# Properties predicted by machine learning for real and hypothetical materials (not simulated directly)

We ran ML-r2SCAN on a neutral O vacancy in Tl4U4O13 in Pmn21 (O-rich) and found that its defect formation energy is 3.53 eV. When a neutral Al vacancy in Na2Ti2Al7 in P63/mmc (Al-rich) is calculated with ML-r2SCAN, the defect formation energy is 1.22 eV. We ran ML-r2SCAN+rVV10 on a neutral S vacancy defect in Na₃NpS₄ in P3̄m1 (S-rich growth conditions) and found that its defect formation energy is 1.89 eV. When a neutral N vacancy defect in MoN₅Ti₃ in P2₁/m (N-rich growth conditions) is calculated with ML-r2SCAN, the defect formation energy is 1.27 eV.